To the reader: each result here is what a machine-learned model estimates the named functional would give, not a calculation or measurement. Some random noise has been added.

The surrogate HSE06 value of the defect binding energy (pair and separate parts all uncharged, positive means bound) for the Au interstitial in the first coordination shell of the Cl_F substitutional defect in CaF2 (Fm-3m) is about 0.08 eV.
Question: For the Ga_Si substitutional defect and substitutional Sc on the Si site side by side in Si (remark: all defects neutral), what is the pairwise binding energy in surrogate HSE06? Answer: 0.56 eV.
Surrogate HSE06 | the Br-on-O substitution with Cr substituting for La as its nearest neighbour in hexagonal La2O3 | neutral binding energy (referenced to the two isolated neutral defects, positive if pairing is favoured) | 1.10 eV
The segregation energy (final minus initial energy as the dopant leaves the semiconductor interior for the best interface site) that surrogate r2SCAN assigns to an interface between TiIr (relaxed from COD 1523519) and Si(110) containing the Na_i defect (remark: an idealized interface) is -0.9 eV.
